Machine-learning estimates, not calculations

Formula  Theory  Remark  Result
BaAg<sub>2</sub> (011) (Imma) deposited on MgBe<sub>2</sub>N<sub>2</sub> (0001) (P-3m1)  ML-r2SCAN+rVV10  this method failed a lab check: work of separation  work per unit area to separate the interface into two free surfaces 0.6 J/m2
Pm-3m MgPd(100) on Pmmn TaNi3(100)  ML-r2SCAN+rVV10  -  work per unit area to separate the interface into two free surfaces 3.7 J/m2
calcium zirconate (100) (Pnma) deposited on manganese selenide (100) (Fm-3m)  ML-r2SCAN+rVV10  -  work per unit area to separate the interface into two free surfaces 1.1 J/m2
platinum silicide (011) (Pnma) deposited on rhodium (111) (Fm-3m)  ML-r2SCAN+rVV10  -  work per unit area to separate the interface into two free surfaces 3.7 J/m2
Cu(001) on BaO(110) (rock salt structure)  ML-r2SCAN+rVV10  this method failed a lab check: a work of adhesion's change between two substrates  reversible work per unit area to separate the interface into two free surfaces 1.1 J/m2
MgAl<sub>2</sub>Se<sub>4</sub> (0001) (R-3m) deposited on magnesium metavanadate (001) (C2/m)  ML-r2SCAN+rVV10  -  work per unit area to separate the interface into two free surfaces 0.2 J/m2
tantalum dioxide (110) (P4<sub>2</sub>/mnm) deposited on CaGeN<sub>2</sub> (110) (I-42d)  ML-r2SCAN+rVV10  this method failed a lab check: work of separation  work per unit area to separate the interface into two free surfaces 1.3 J/m2
magnesium silicide (111) (Fm-3m) deposited on tungsten trioxide (001) (P4/nmm)  ML-r2SCAN+rVV10  -  work per unit area to separate the interface into two free surfaces 1.4 J/m2